Estimated by a model fitted to DFT

surrogate r2SCAN gives diffusion of interstitial silicon in GaN (net charge 0) a migration barrier of 1.24 eV. ML-predicted HSE06 gives As on Al's site next to Ti on Al's site in wurtzite AlN (P63mc) (remark: shallow levels aren't counted) a transition level above valence band (+3/+2) of 2.34 eV. ML-predicted HSE06 gives calcium incorporated on the silicon sublattice next to gallium incorporated on the carbon sublattice in zinc-blende SiC (remark: shallow levels aren't counted) a transition level below conduction band (0/-1) of 0.82 eV. ML-HSE06 gives magnesium incorporated on the tin sublattice next to magnesium incorporated on the tin sublattice in rutile SnO2 (remark: shallow levels aren't counted) a transition level above valence band (-1/-2) of 1.59 eV. surrogate r2SCAN predicts that diffusion of interstitial zinc in AlAs (doubly positive) has a migration barrier of 0.51 eV. ML-estimated HSE06 predicts that silicon incorporated on the fluorine sublattice next to an interstitial carbon atom in CaF2 (Fm-3m) (remark: shallow levels aren't counted) has a transition level above valence band (+2/+1) of 4.13 eV. ML-estimated HSE06 predicts that lithium incorporated on the indium sublattice next to strontium incorporated on the indium sublattice in bixbyite In2O3 has a binding energy (positive if they attract) (Li_In(-1) + Sr_In(-1) → Li_In–Sr_In(-2)) of 0.22 eV. ML-HSE06 gives an interstitial chromium atom next to an interstitial potassium atom in zinc-blende ZnS (F-43m) a binding energy (positive if they attract) (between neutral defects) of 0.89 eV. surrogate HSE06 predicts that aluminum incorporated on the gallium sublattice next to tungsten incorporated on the gallium sublattice in monoclinic Ga2O3 has a binding energy (positive if they attract) (Al_Ga(0) + W_Ga(+1) → Al_Ga–W_Ga(+1)) of -0.05 eV. ML-predicted HSE06 predicts that Fe on Ti's site next to La on Ti's site in tetragonal SrTiO3 (I4/mcm) has a binding energy (positive if they attract) (between neutral defects) of 0.42 eV. ML-predicted HSE06 gives N on Ge's site next to P on Ge's site in diamond-cubic Ge (Fd-3m) a binding energy (positive if they attract) (N_Ge(-1) + P_Ge(+1) → N_Ge–P_Ge(0)) of 1.1 eV. ML-predicted HSE06 gives zirconium incorporated on the copper sublattice next to an oxygen vacancy in cuprite Cu2O a binding energy (positive if they attract) (Fermi level at the valence band's top) of 0.07 eV. ML-estimated HSE06 predicts that silver incorporated on the hafnium sublattice next to an interstitial beryllium atom in ferroelectric orthorhombic HfO2 (remark: shallow levels aren't counted) has a transition level above valence band (+3/+2) of 0.22 eV. surrogate HSE06 gives sodium incorporated on the gallium sublattice next to tungsten incorporated on the indium sublattice in ZnGaInO4 (P2/m) (atomically ordered alloy) a binding energy (positive if they attract) (between neutral defects) of 5.27 eV. ML-predicted HSE06 gives carbon incorporated on the silicon sublattice next to carbon incorporated on the silicon sublattice in beta-Si3N4 (P6_3/m) a binding energy (positive if they attract) (C_Si(+1) + C_Si(+1) → C_Si–C_Si(+2)) of 0.97 eV. surrogate HSE06 gives scandium incorporated on the titanium sublattice next to an interstitial iron atom in rutile (TiO2) a binding energy (positive if they attract) (Sc_Ti(0) + Fe_i(+3) → Sc_Ti–Fe_i(+3)) of 0.37 eV.